Machine-learning estimates, not calculations

Crystal & Theory & Remark & Result \\
\hline
NbB(001)/Nb3B4(101) junction & surrogate r2SCAN+rVV10 & - & work of separation (WoS) 4.5 J/m^2 \\
Hf5Ge3(0001)/ZnSe(111)A junction & surrogate r2SCAN+rVV10 & this method failed a lab check: work of separation & work of separation (WoS) 2.2 J/m^2 \\
MoB(001)/SrP(10-10) junction & surrogate r2SCAN+rVV10 & this method failed a lab check: work of separation & work of separation (WoS) 2.2 J/m^2 \\
TiAl3(001)/Rb2O(100) junction & surrogate r2SCAN+rVV10 & this method failed a lab check: work of separation & work of separation (WoS) 0.5 J/m^2 \\
Hf(0001)–CdF2(110) (fluorite type) interface & surrogate r2SCAN+rVV10 & this method failed a lab check: a work of adhesion's change between two substrates & interfacial cleavage energy 3.1 J/m^2 \\
Cmcm CrB(021) on Fm-3m K2SiF6(111) & surrogate r2SCAN+rVV10 & this method failed a lab check: work of separation & work of separation (WoS) 0.2 J/m^2 \\
MgAu(111)/Sb2S3(100) junction & surrogate r2SCAN+rVV10 & this method failed a lab check: work of separation & work of separation (WoS) 1.2 J/m^2 \\
I4/mmm Sr3Ti2O7(001) on I4/mmm Ba2ZrS4(001) & surrogate r2SCAN+rVV10 & - & work of separation (WoS) 0.5 J/m^2 \\